Surrogate-model predictions

1. 4H-carborundum, Sc-on-Si substitution neighboring a Mg-on-C substitution: ML-estimated HSE06 binding energy of the complex for neutral pair from neutral constituents (isolated defects minus complex) 2.01 eV
2. hafnium(IV) oxide in Pca2₁, Hf vacancy neighboring a P-on-Hf substitution: estimated HSE06 (remark: shallow levels aren't counted) E_CBM - E(5-/7-) 0.4 eV
3. wurtzite GaN in P63mc, P on N's site next to Y on Ga's site: ML-predicted HSE06 binding energy of the complex for Fermi level in the middle of the gap (isolated defects minus complex) -0.44 eV
4. aluminium nitride, Al vacancy neighboring a Li-on-Al substitution: ML-HSE06 binding energy of the complex for neutral pair from neutral constituents (isolated defects minus complex) 1.26 eV
5. hafnium zirconate in Pc, P-on-Hf substitution neighboring a La-on-Hf substitution, modeled as an ordered alloy: ML-estimated HSE06 (remark: shallow levels aren't counted) E(2+/1+) - E_VBM 0.55 eV
6. ZrO2 in P21/c, I migration by the interstitial mechanism, monoclinic, charge -1: ML-estimated r²SCAN migration barrier 1.8 eV
7. α-Al2O3 in R-3c, Li on Al's site next to Y on Al's site: ML-HSE06 binding energy of the complex for Li_Al′′ + Y_Al× ⇌ (Li_Al-Y_Al)′′ (isolated defects minus complex) 0.24 eV